Properties predicted by machine learning for materials that may not exist (not simulated directly):

We ran ML-r2SCAN+rVV10 on HgWO$_2$ (space group R3m) and found that its predicted bandgap is 0.00 eV.
We ran ML-r²SCAN on In4TiS8 (space group R3m) and found that its predicted bandgap is 0.91 eV.
When Fe$_2$V$_6$Se$_{15}$ (space group P$\bar{1}$) is calculated with ML-r²SCAN, the predicted bandgap is 0.00 eV.
We ran ML-r²SCAN on Cs$_6$Zn$_3$Si$_2$GeTe$_8$Br$_4$ (space group I$\bar{4}$) and found that its predicted bandgap is 1.88 eV.